Rough figures, taken from calculations and perturbed at random

formula	space group	case	functional	remark	result
GaN	P63mc	mobile interstitial Ru [+2], wurtzite	approximate r2SCAN	At the highest saddle the closed shell isn't the lowest electronic state; If the spin changes on the way, to 2 unpaired electrons, the barrier in r2SCAN could be as low as 2.25 eV; If the spin changes on the way, to 2 unpaired electrons, the barrier in HSE06 could be as low as 2.46 eV	rate-limiting migration barrier (within the (0 0 1) plane) 1.82 eV
zircon, ZrSiO4	-	mobile interstitial Be with charge +2	approximate HSE06	-	long-range migration barrier (along [0 0 1]) 0.43 eV
TiO2	P42/mnm	Ta migration by the interstitial mechanism, rutile, charge +5	approximate HSE06	r2SCAN's barrier changed by -0.34 eV from the smaller supercell to the larger, so it may not be converged in the cell's size; In r2SCAN another form that isn't compact lies up to 0.2 eV below the one that the barrier counts from	diffusion barrier (within the (0 0 1) plane) 1.37 eV
Y2O3	Ia-3	Ru interstitial carrying total charge +1, bixbyite, unpaired electrons: 1	approximate HSE06	If the spin changes on the way, to 3 unpaired electrons, the barrier in r2SCAN could be as low as 2.10 eV; If the spin changes on the way, to 3 unpaired electrons, the barrier in HSE06 could be as low as 2.14 eV	migration barrier (in all three dimensions) 2.16 eV
ZrO2	-	Cu_int carrying total charge +2, tetragonal, unpaired electrons: 1	approximate r2SCAN	r2SCAN's barrier changed by +0.36 eV from the smaller supercell to the larger, so it may not be converged in the cell's size; With this defect the whole of the smaller supercell can distort from the tetragonal structure, and fall in r2SCAN by 0.7 eV; The lowest form's or the saddle's largest moves, in the smaller cell and then in HSE06, add up to over 0.8 Å, so HSE06's value is less sure	kinetic barrier to long-range diffusion (in all three dimensions) 1.75 eV
bulk 2H-MoS2	-	+1 state of Au interstitial	approximate HSE06	r2SCAN's barrier changed by -0.11 eV from the smaller supercell to the larger, so it may not be converged in the cell's size	hopping barrier for long-range diffusion (within the (0 0 1) plane) 0.63 eV
Y3Al5O12	Ia-3d	S interstitial in charge state +2, garnet	approximate r2SCAN	-	migration barrier (in all three dimensions) 0.82 eV
zinc-blende ZnSe	-	interstitially diffusing Ca in charge state +2	approximate r2SCAN	-	rate-limiting migration barrier (in all three dimensions) 1.35 eV
TaC	Fm-3m	Ga_Ta with a neighbouring V_Ta, rock-salt	approximate r2SCAN	The lowest form has the vacancy as far from the guest as the definition allows, so they may repel, and be kept together only by the definition	migration enthalpy (in all three dimensions) 4.5 eV
Sc2O3	-	Al_Sc bound to a nearest-neighbour Sc vacancy in the -3 charge state, bixbyite	approximate HSE06	-	diffusion barrier (in all three dimensions) 2.24 eV
Al2O3	R-3c	magnesium hopping via vacancies, corundum, on Al's site, paired with a vacancy of Al, charge -4	approximate r2SCAN	1 of the search's elastic bands or relaxations gave no result, which could hide a lower path; The guest and the vacancy have formal charges of one sign, so they may repel, and be kept together only by the definition	migration barrier (within the (0 0 1) plane) 2.35 eV
LiTaO3	R3c	interstitial boron diffusion, rhombohedral, charge +3	approximate r2SCAN	-	long-range migration barrier (along [1 2 -1]) 1.15 eV
In0.5Ga0.5As, with In and Ga in alternate (001) planes (the real alloy is mostly random)	-	interstitial K atoms in charge state +1	approximate r2SCAN	-	long-range migration barrier (in all three dimensions) 1.15 eV
BN	F-43m	Ga migration by the vacancy mechanism, zinc-blende, on B's site, paired with a vacancy of B, charge -3	approximate HSE06	-	long-range migration barrier (in all three dimensions) 3.22 eV
AlN	P63mc	Fe(i) in charge state 0, wurtzite, unpaired electrons: 2	approximate r2SCAN	2 of the search's elastic bands or relaxations gave no result, which could hide a lower path	migration barrier (within the (0 0 1) plane) 1.43 eV
Al	-	Re_Al-V_Al pair, fcc	approximate r2SCAN	The lowest form has the vacancy as far from the guest as the definition allows, so they may repel, and be kept together only by the definition	activation energy for migration (in all three dimensions) 3.02 eV